Calculated results with some random noise added

c-BN, nearest-neighbour pair of one Be atom in place of a host B atom and the S-on-N substitution; approximate HSE06; binding energy, neutral complex from neutral partners: 6.91 eV